Calculated results with some random noise added

[approximate HSE06] aluminium nitride (AlN), sulfur dopant on a nitrogen site complexed with a nitrogen vacancy defect: binding energy E_b (> 0 is attractive) for neutral pair from neutral constituents = 1.64 eV
[approximate HSE06] wurtzite GaN (P63mc), Al on Ga's site next to Zn on Ga's site: binding energy E_b (> 0 is attractive) for n-type limit, E_F = E_c = 0.08 eV
[approximate HSE06] monoclinic zirconium oxide (P21/c), hafnium dopant on a zirconium site complexed with a scandium dopant on a zirconium site: binding energy E_b (> 0 is attractive) for neutral pair from neutral constituents = 0.21 eV
[approximate HSE06] Si2N2O (Cmc21), N on O's site next to a vacancy of O: binding energy E_b (> 0 is attractive) for N_O′ + Vac_O′ ⇌ (N_O-Vac_O)′′ = -0.83 eV
[approximate HSE06] diamond cubic Si (Fd-3m), Ge on Si's site next to interstitial Si: binding energy E_b (> 0 is attractive) for E_F = E_v + E_g/2 = 0.28 eV
[approximate HSE06] bixbyite indium sesquioxide, carbon dopant on an oxygen site complexed with a magnesium dopant on an indium site (remark: C_O–Mg_In(+3) has rearranged away from the named sites; the host may rearrange around C_O(+4)): binding energy E_b (> 0 is attractive) for C_O•••• + Mg_In′ ⇌ (C_O-Mg_In)••• = 2.43 eV
[approximate r2SCAN] Cu2O (Pn-3m), Sn migration by the interstitial mechanism, cuprite, charge 0 (remark: The lowest form's or the saddle's largest moves, in the smaller cell and then in HSE06, add up to over 0.8 Å, so HSE06's value is less sure): E_mig for 3D diffusion = 0.2 eV
[approximate HSE06] β-trisilicon tetranitride (P63/m), vacancy-mediated sulfur diffusion on the nitrogen sublattice, doubly positive: E_mig for 3D diffusion = 5.38 eV
[approximate HSE06] orthorhombic yttrium trifluoride (Pnma), Ag_i diffusion, net charge 0, unpaired electrons: 1: ΔE_m ([0 1 0] direction) = 0.23 eV
[approximate HSE06] α-Al2O3 (R-3c), Mg on Al's site next to Y on Al's site: binding energy E_b (> 0 is attractive) for Mg_Al• + Y_Al• ⇌ (Mg_Al-Y_Al)•• = 0.43 eV
[approximate HSE06] baddeleyite-type hafnium dioxide, sulfur dopant on an oxygen site complexed with a tin dopant on a hafnium site (remark: S_O–Sn_Hf(+8) has rearranged away from the named sites; the host may rearrange around S_O–Sn_Hf(+8); S_O–Sn_Hf(+8) may not be converged; the host may rearrange around S_O–Sn_Hf(+6); S_O–Sn_Hf(+6) may not be converged; a level of S_O–Sn_Hf may be missing): transition level (+8/+6) above E_v = 0.6 eV
[approximate HSE06] monoclinic gallia, fluorine dopant on an oxygen site complexed with a silicon dopant on a gallium site: binding energy E_b (> 0 is attractive) for n-type limit, E_F = E_c = -0.65 eV
[approximate HSE06] molybdenite (molybdenum(IV) sulfide) (P63/mmc), tantalum dopant on a molybdenum site complexed with a molybdenum vacancy defect: binding energy E_b (> 0 is attractive) for Ta_Mo′ + Vac_Mo× + h⁺ ⇌ (Ta_Mo-Vac_Mo)× = 0.55 eV
[approximate HSE06] magnesia (MgO), boron dopant on a magnesium site complexed with a lithium dopant on a magnesium site: binding energy E_b (> 0 is attractive) for neutral pair from neutral constituents = 6.9 eV
[approximate HSE06] tetragonal strontium titanium oxide (I4/mcm), As_i diffusion, triply positive (remark: At the highest saddle the closed shell isn't the lowest electronic state): E_mig for 3D diffusion = 2.26 eV
[approximate HSE06] hafnium zirconate (HfZrO4) (Pc), lanthanum dopant on a zirconium site complexed with an oxygen vacancy defect, ordered alloy structure: binding energy E_b (> 0 is attractive) for La_Zr′ + Vac_O× ⇌ (La_Zr-Vac_O)′ = 0 eV
[approximate HSE06] indium gallium zinc oxide (InGaZnO4) (P2/m), magnesium dopant on a zinc site complexed with a zinc vacancy defect, ordered alloy structure (remark: the host may rearrange around Mg_Zn–v_Zn(0); the host may rearrange around v_Zn(0)): binding energy E_b (> 0 is attractive) for neutral pair from neutral constituents = 0.12 eV
[approximate r2SCAN] rhombohedral lanthanum aluminum oxide (R-3c), Cu_i diffusion, doubly positive, unpaired electrons: 1: E_mig for 3D diffusion = 1.9 eV
[approximate HSE06] 4H-carborundum, interstitial hydrogen complexed with interstitial nitrogen (remark: N_i can rearrange into a lower defect): binding energy E_b (> 0 is attractive) for neutral pair from neutral constituents = 3.84 eV
[approximate r2SCAN] anatase titania (I41/amd), vacancy-mediated chlorine diffusion on the oxygen sublattice, triply positive (remark: The r2SCAN search in 96 sites also met a path whose top is at only about 1.5 eV): E_mig for 3D diffusion = 1.72 eV
[approximate HSE06] wurtzite ZnO (P63mc), Al on Zn's site next to Mg on Zn's site: binding energy E_b (> 0 is attractive) for Al_Zn• + Mg_Zn× ⇌ (Al_Zn-Mg_Zn)• = -0.01 eV
[approximate HSE06] zinc-blende SiGe (F-43m), vacancy of Si next to interstitial F, an ordered alloy (remark: v_Si–F_i(0) can rearrange into a lower defect; F_i(+1) can rearrange into a lower defect; F_i can rearrange into a lower defect): binding energy E_b (> 0 is attractive) for Vac_Si′ + F_i• ⇌ (Vac_Si-F_i)× = 2.18 eV
[approximate HSE06] 2H-WSe2 (P63/mmc), O on Se's site next to a vacancy of W: binding energy E_b (> 0 is attractive) for O_Se× + Vac_W× ⇌ (O_Se-Vac_W)× = 0.69 eV
[approximate HSE06] rhombohedral lithium metatantalate (R3c), Br_i diffusion, singly positive: ΔE_m ([1 2 -1] direction) = 0.92 eV
[approximate HSE06] rutile SnO2 (P42/mnm), Al on Sn's site next to Ga on Sn's site: binding energy E_b (> 0 is attractive) for n-type limit, E_F = E_c = -0.57 eV
[approximate HSE06] gallium(III) arsenide (GaAs), He_i diffusion, net charge 0: E_mig for 3D diffusion = 1.13 eV
[approximate r2SCAN] TaC (Fm-3m), B migration by the interstitial mechanism, rock-salt: E_mig for 3D diffusion = 1.11 eV
[approximate HSE06] germanium (Ge), gallium on a lattice site complexed with sulfur on a lattice site: binding energy E_b (> 0 is attractive) for neutral pair from neutral constituents = 1.24 eV
[approximate HSE06] zinc(II) selenide (ZnSe), zinc vacancy defect complexed with interstitial hydrogen: binding energy E_b (> 0 is attractive) for Vac_Zn′′ + H_i• ⇌ (Vac_Zn-H_i)′ = 1.81 eV
[approximate HSE06] α-quartz silicon dioxide (P3221), aluminum dopant on a silicon site complexed with a zirconium dopant on a silicon site: acceptor level (0/-1) above E_v = 1.6 eV
[approximate HSE06] zircon-type hafnium orthosilicate (I41/amd), Al_i diffusion, singly positive: E_mig for 3D diffusion = 1.49 eV
[approximate HSE06] zircon-type ZrSiO4 (I41/amd), W_i diffusion, net charge +6: ΔE_m ([0 0 1] direction) = 1.51 eV